formula	symmetry	case	functional	remark	result
Al$_8$Tl$_3$InAg$_2$Te$_{18}$	C2	(100)-oriented surface	ML-r²SCAN	-	ionization potential 5.18 eV
C14H6CuN7	C2221	N vacancy	ML-HSE06	further charges may be stable	ε(0/−) − E$_v$ 2.24 eV
rhombohedral ZrCl$_2$ (0001)/body-centered cubic Nb (111)	-	-	ML-r2SCAN+rVV10	this method failed a lab check	W$_{sep}$ 0.82 J/m^2
Ca4Sb2O	I4/mmm	S on Sb's site	ML-r2SCAN+rVV10 with HSE06 band edges	further charges may be stable	ε(+/0) − E$_v$ 1.54 eV
TaSbO$_5$	Cc	-	ML-r2SCANh	-	static dielectric constant 17.9
cubic LaRh$_2$ (100)/orthorhombic ZrSi (010)	-	-	ML-r2SCAN+rVV10	this method failed a lab check	W$_{sep}$ 3.63 J/m^2
RbCr(SiO$_3$)$_2$	Amm2	-	ML-HSE06	-	estimated bandgap 4.87 eV
RbHf$_3$Zr$_6$O$_{20}$	Cm	-	ML-DD-r2SCANH with spin-orbit coupling	-	estimated bandgap 3.29 eV
Sc$_3$SnN	Pm$\bar{3}$m	(100)-oriented surface	ML-r2SCAN+rVV10	-	E$_{surf}$ 1.38 J/m^2
Re$_3$Ni	P$\bar{3}$	(0001)-oriented surface	ML-r²SCAN	-	E$_{surf}$ 2.82 J/m^2
Ti$_2$AlC/diamond (110) Schottky junction	-	-	ML-r²SCAN	-	γ$_{int}$ 1.44 J/m^2
Cu$_7$Se$_4$	P2$_1$2$_1$2	(001)-oriented surface	ML-r²SCAN	-	r²SCAN ΔE$_{ads}$(H) 0.36 eV
Pd	Fm-3m	dilute La solute	ML-r²SCAN	-	solution energy E$_{sol}$ (elemental solute reference) -2.61 eV
Er$_2$B$_4$O$_9$	P$\bar{1}$	(10$\bar{1}$)-oriented surface	ML-r²SCAN	4f levels left out	ionization potential 6.80 eV
Al(001) on B2O3(01−11) (trigonal boria structure)	-	-	ML-r2SCAN+rVV10 with HSE06 band edges	-	φ$_{Bn}$ 2.96 eV
Y$_4$MgIn$_5$Ag	R3m	-	ML-r²SCAN	-	elastic shear modulus 39.4 GPa
KSn$_3$Au$_2$	P6/mmm	(30$\bar{3}$1)-oriented surface	ML-r²SCAN	-	work function φ 3.75 eV
KTlHfCl$_6$	P2$_1$	-	ML-r2SCAN+rVV10	-	estimated bandgap 4.16 eV
Si0.71875Ge0.28125/In0.125Al0.8125Ga0.0625As0.625P0.25Sb0.125 on Si0.71875Ge0.28125(001)	-	-	ML-HSE06 + SOC	this method failed a lab check	valence-band offset (Si$_{0.71875}$Ge$_{0.28125}$ minus In$_{0.125}$Al$_{0.8125}$Ga$_{0.0625}$As$_{0.625}$P$_{0.25}$Sb$_{0.125}$) 0.03 eV
HfPa2O7	R-3m	-	ML-r²SCAN	-	effective mass of holes 1.43 m_0
CaSmPt$_2$	Amm2	-	ML-r²SCAN	-	ρ(300 K) 15.6 uOhm cm
TlGaF6	Fm-3m	-	ML-r²SCAN	-	ΔE$_f$ -2.45 eV atom⁻¹
ZnCa4O5	C2/m	(101) surface, from the bulk band edges	ML-HSE06	-	ionization potential 5.17 eV
Mn2Zn4Ga4PdPt	Cmcm	-	ML-r²SCAN	-	bulk modulus B 106 GPa